- La2S3 (space group R-3c): ML-DFT-r2SCAN mean lattice thermal conductivity with one isotope of each element at 300 K by the Boltzmann equation in r2SCAN 3.5 W/(m K)
- C14H17N3O3 (space group P-1), at 300 K: ML-DFT-r2SCAN isotopically pure lattice thermal conductivity 1.52 W/(m K)